ML-r²SCAN gives orthorhombic KSbSO4Cl2 [P2_12_12_1, no. 19] (remark: without LO-TO splitting) a highest zone-center phonon frequency of 1191 cm-1.